Task: estimate the ML-r2SCAN+rVV10 result for Pb(111) in contact with CaMoO4(001) (scheelite structure) (remark: this method failed a lab check).
Answer: interface separation energy 0.32 J/m²

Q: What does ML-r2SCAN+rVV10 give for monoclinic Al1 Ga2 In1 O6 in P2_1/c, No. 14?
A: The electron effective mass m* is 0.29 m0.